Machine-learning estimates, not calculations

crystal & space group & case & functional & result \\
\hline
monoclinic HfO2 & P21/c & K on Hf's site next to a vacancy of Hf & ML-predicted HSE06 & binding energy (($\mathrm{K_{Hf}}$-$\mathrm{Vac_{Hf}}$)$^{-7}$ from $\mathrm{K_{Hf}}^{-3}$ + $\mathrm{Vac_{Hf}}^{-4}$, positive if bound) -1.08 eV \\
tungstenite (WS$_{2}$) & P6$_{3}$/mmc & aluminum-nitrogen pair (AlW–NS) & ML-estimated HSE06 & binding energy (($\mathrm{Al_{W}}$-$\mathrm{N_{S}}$)$^{-2}$ from $\mathrm{Al_{W}}^{-1}$ + $\mathrm{N_{S}}^{-1}$, positive if bound) -0.24 eV \\
theta-Al$_{2}$O$_{3}$ & - & germanium-phosphorus pair (GeAl–PAl) & ML-estimated HSE06 & binding energy (($\mathrm{Ge_{Al}}$-$\mathrm{P_{Al}}$)$^{-1}$ from $\mathrm{Ge_{Al}}^{-1}$ + $\mathrm{P_{Al}}^{0}$, positive if bound) 0.66 eV \\
β-Si$_{3}$N$_{4}$ & - & germanium-carbon pair ($\mathrm{Ge_{Si}}$–$\mathrm{C_{i}}$) & estimated HSE06 & binding energy (($\mathrm{Ge_{Si}}$-$\mathrm{C_{i}}$)$^{+2}$ from $\mathrm{Ge_{Si}}^{0}$ + $\mathrm{C_{i}}^{+2}$, positive if bound) 0.2 eV \\